{"formula": "tetragonal Mg3 O20 Zn17", "sg": "P-4", "xc": "ML-DFT-HSE06", "energy of formation [eV per atom]": -1.7}
{"formula": "trigonal Co1 Cr1 O6 Te2", "sg": "P3", "xc": "ML-HSE06, on the structure from r2SCAN+U", "electronic permittivity": 4.3}
{"formula": "Ag₂ZnSnS₄(110)/SnWO₄(010) heterostructure", "xc": "ML-r2SCAN+rVV10 with HSE06 band edges", "valence offset (film less substrate) [eV]": 0.1}
{"formula": "interface of InₓGa₁₋ₓAs (x = 0.8125) with In₀.₂₅Al₀.₅₆₂₅Ga₀.₁₈₇₅As₀.₄₃₇₅Sb₀.₅₆₂₅, coherently strained to (001)-oriented GaSb", "xc": "ML-HSE06 with spin–orbit coupling", "remark": "this method failed a lab check", "hole barrier from the first layer into the second [eV]": -0.1}
{"formula": "ZrSiTe/single-layer Sb₂Te₃ contact", "xc": "ML-r2SCAN+rVV10", "unrelaxed work of separation [J/m²]": 0.3}
{"formula": "trigonal Al1 Hg1 I1 O6", "sg": "P-31c", "xc": "ML-DFT-r2SCAN", "mean electron mass [electron masses]": 0.3}
{"formula": "TaNi₃(001)/Te₂SO₇(010) contact", "xc": "ML-r2SCAN+rVV10 with HSE06 band edges", "remark": "this method failed a lab check", "electron barrier [eV]": 1.2}
{"formula": "hexagonal Ga1 Pt2 Zr3(11-21) slab", "sg": "P6₃/mmc", "xc": "ML-DFT-r2SCAN", "surface energy [J/m²]": 1.7}
{"formula": "film of ZrRu on H-terminated diamond(110)", "xc": "ML-r2SCAN with HSE06 band edges", "remark": "this method failed a lab check", "electron barrier [eV]": 4.4}
{"formula": "FeAl₃Si₂(001)/NaCl(100) contact, fit 2", "xc": "ML-r2SCAN+rVV10 with HSE06 band edges", "remark": "this method failed a lab check", "electron barrier [eV]": 1.8}
{"formula": "Ag3PS4", "sg": "Pmn21", "case": "Sm on Ag's site", "xc": "ML-DFT-HSE06", "remark": "further charges may be stable; 4f levels left out", "transition level above valence band (+1/0) [eV]": 1.5}
{"formula": "triclinic C₁₁H₁₆N₄O₂S", "sg": "P-1", "xc": "ML-r2SCAN+rVV10", "mean electron mass [electron masses]": 7}
{"formula": "triclinic S3 Sb16 Se21", "sg": "P-1", "case": "Ni in an interstitial position", "xc": "an ML model of the study of a defect (r2SCAN+rVV10, against HSE06's band edges)", "remark": "further charges may be stable", "defect's formation energy in mid-gap, under the growth that favours it [eV]": 1.0}
{"formula": "a-H-Ca-Mo (35 at.% Ca and 23 at.% Mo, balance H, ρ = 1.966 g/cm³)", "xc": "ML-r2SCAN+rVV10", "remark": "a learned potential made the glass", "formation energy [eV/atom]": -0.2}
{"formula": "a-Si-Fe (12 at.% Fe, balance Si, ρ = 2.156 g/cm³)", "xc": "ML-r2SCAN+rVV10", "remark": "a learned potential made the glass", "Young's modulus [GPa]": 114}
{"formula": "Ir(111) on GaN(11−20) (wurtzite structure)", "xc": "ML-r2SCAN+rVV10 with HSE06 band edges", "electron barrier [eV]": 1.5}
{"formula": "RuO₂(110)/single-layer MoSe₂ contact", "xc": "ML-r2SCAN+rVV10", "unrelaxed work of separation [J/m²]": 0.4}
{"formula": "monoclinic Ba1 Li1 S3 Y1", "sg": "C2/m", "xc": "ML-r2SCAN, quasi-harmonic to first order", "mean linear thermal expansion at 300 K by r2SCAN [10⁻⁶/K]": 15}
{"formula": "rhombohedral Co1 H6 O12 P3", "sg": "R-3c", "xc": "ML-r2SCAN+U", "shear modulus [GPa]": 23}
{"formula": "amorphous Ti-La-Ni alloy (28 at.% La and 4 at.% Ni, balance Ti)", "xc": "ML-DFT-r2SCAN", "remark": "a learned potential made the glass", "density [g/cm³]": 5.5}
{"formula": "InCd2BS4", "sg": "I-4", "case": "(103) surface", "xc": "ML-DFT-r2SCAN", "surface energy [J/m²]": 0.3}
{"formula": "cubic Au3 C1", "sg": "Pm-3m", "case": "Au interstitial migration, ion charge: 1, path: the easiest", "xc": "ML-r2SCAN on a learned potential's paths", "migration barrier [eV]": 0.3}
{"formula": "cubic Mn4 Mo1 Sc1", "sg": "F-43m", "xc": "ML-DFT-r2SCAN", "shear modulus [GPa]": 71}
{"formula": "monolayer SnS2 on ZrSiS", "xc": "ML-r2SCAN+rVV10", "unrelaxed work of separation [J/m²]": 0.2}
{"formula": "film of Zr₃In on Si(100)", "xc": "ML-DFT-r2SCAN", "interface energy [J/m²]": -0.4}
{"formula": "tetragonal Ag8 Mg1", "sg": "I4/mmm", "xc": "ML-r2SCAN, quasi-harmonic to first order", "mean linear thermal expansion at 300 K by r2SCAN [10⁻⁶/K]": 20}
{"formula": "AuCa on amorphous SiO2", "xc": "ML-DFT-r2SCAN", "remark": "a learned potential made the glass", "unrelaxed work of separation [J/m²]": 1.9}
{"formula": "rhombohedral Mg1 N2 Zr1", "sg": "R-3m", "xc": "ML-r2SCAN, averaged at 300 K, over all directions", "mean hole mass [mₑ]": 0.8}
{"formula": "hexagonal Cu1 Ga1 La1", "sg": "P-62m", "xc": "ML-DFT-r2SCAN", "resistivity at 300 K [μΩ cm]": 79}
{"formula": "As(0001)/single-layer GaS contact", "xc": "ML-r2SCAN+rVV10 with HSE06 band edges", "remark": "this method failed a lab check", "electron barrier [eV]": 0.8}
{"formula": "monoclinic F5 Lu1 Zn1(100) slab", "sg": "C2/c", "xc": "ML-DFT-r2SCAN", "ionization potential [eV]": 8.8}
{"formula": "monoclinic F8 Pt1 Ti1", "sg": "C2/m", "xc": "ML-r2SCAN+rVV10", "bulk modulus [GPa]": 34}